Surrogate-model predictions

compound	space group	case	functional	result
SiC	F-43m	interstitial nickel diffusion, 3C, charge +2	ML-estimated r2SCAN	migration barrier 2.83 eV
Al2O3	C2/m	F interstitial with charge +1, θ-phase	surrogate r2SCAN	migration barrier 1.39 eV
CaF2	Fm-3m	mobile interstitial Si with charge +4, fluorite-type	ML-r2SCAN	migration barrier 2.45 eV
zinc-blende AlAs	-	C_As + V_As complex with charge +2	ML-estimated HSE06	rate-limiting migration barrier 2.39 eV